Values estimated by a neural network for known or invented materials (not calculations)

- film of LaSi on AlN(0001): ML-r²SCAN with HSE06 band edges (remark: this method failed a lab check) Schottky barrier height for electrons 1.98 eV